Estimates for ideal, clean interfaces

ML-estimated r2SCAN+rVV10 gives a film of cubic YPt₃(100) on hexagonal Zn(0001) a W_sep of 3.32 J/m2.
ML-estimated r2SCAN+rVV10 predicts that Cmcm Pd3Te2(010) on Pm-3m LuMg(110) has a W_sep of 2.83 J/m2.
ML-estimated r2SCAN+rVV10 predicts that I4/mmm In(001) on P21/c MoO2(100) has a W_sep of 0.87 J/m2.
ML-estimated r2SCAN+rVV10 gives a film of hexagonal NiAs(10-10) on orthorhombic Si₂N₂O(110) (remark: this method failed a lab check: work of separation) a W_sep of 1.27 J/m2.
ML-estimated r2SCAN+rVV10 predicts that a film of hexagonal La(0001) on X₁-La₂SiO₅(010) (remark: this method failed a lab check: work of separation) has a W_sep of 1.14 J/m2.
ML-estimated r2SCAN+rVV10 predicts that a film of cubic HfC(100) on orthorhombic Li₂PdO₂(001) (remark: this method failed a lab check: work of separation) has a W_sep of 1.2 J/m2.
ML-estimated r2SCAN+rVV10 predicts that the Mg(0001)–BaO-terminated BaTiO₃(001) (cubic perovskite type) interface (remark: this method failed a lab check: a work of adhesion's change between two substrates) has a W_sep of 0.43 J/m2.
ML-estimated r2SCAN+rVV10 gives I41/amd WB(001) on R32 Ni3S2(10-11) a W_sep of 2.01 J/m2.
ML-estimated r2SCAN+rVV10 gives a film of rhombohedral As(0001) on orthorhombic MgSiN₂(100) (remark: this method failed a lab check: work of separation) a W_sep of 0.73 J/m2.
ML-estimated r2SCAN+rVV10 gives a film of cubic PdCu₃(100) on monoclinic Ta₂Se₃(10-1) a W_sep of 1.35 J/m2.
ML-estimated r2SCAN+rVV10 predicts that P4/mmm PdHg(101) on F-43m BN(110) (remark: this method failed a lab check: work of separation) has a W_sep of 0.66 J/m2.
ML-estimated r2SCAN+rVV10 gives the TiAl(101)–O-terminated PtCoO₂(0001) (delafossite type) interface (remark: this method has passed no lab check, and failed one on pairs that react) a W_sep of 4.74 J/m2.